Machine-learning estimates for real and hypothetical materials (not first-principles results)

With ML-r²SCAN+rVV10, we obtain for Li2AgBr3 (space group Imm2) a hole eff. mass of 1.84 mₑ.
With ML-r²SCAN+rVV10, we obtain for In2CeRb2As4 (space group C2/m) a hole eff. mass of 1.25 mₑ.